ML-r2SCAN+rVV10 gives amorphous Sb18Ge7Se75 (remark: a learned potential made the glass) an elastic modulus of 16 GPa. ML-HSE06 predicts that the beta-KBiP2Se6 (100) surface (from the bulk band edges) has an E_vac − E_VBM of 6.1 eV. ML-r2SCAN gives the Mn8Ir (110) surface (space group I4/mmm) an E_surf of 1.8 J/m². ML-r2SCAN predicts that HfZr3Al8 (space group P3m1) has an electron-phonon resistivity at 300 K of 41 μΩ cm. ML-HSE06 + SOC gives Hg0.6875Mg0.3125S/Al0.25Ga0.75As0.625Sb0.375 on GaAs(110) (remark: this method failed a lab check) a valence band step from the second layer to the first layer of -1.3 eV. ML-r2SCAN+rVV10 gives the Ti2PSe2 (10-10) surface (space group R-3m) a work function Φ of 5.2 eV. ML-r2SCAN gives Se and In on each other's sites in InGa3Te3Se (space group C2/m) (charge: 0) a site-exchange energy for two neighboring atoms of 2.7 eV. ML-r2SCAN predicts that amorphous silicon zirconium aluminum oxide (Si0.78Zr0.17Al0.05O1.975) (remark: a learned potential made the glass) has a dielectric constant κ (static) of 5.3.